| Crystal | Symmetry | Case | Method | Antisite pair formation energy (nearby sites) [eV] |
|---|---|---|---|---|
| Be10Fe3Ni6Mo | R-3m, #166 | paired Fe-on-Mo and Mo-on-Fe antisites, charge: 0 | ML-r2SCAN | -0.2 |
| Cu2HfO4 | I41/a, #88 | paired Hf-on-Cu and Cu-on-Hf antisites, charge: 0 | ML-r2SCAN | 2.2 |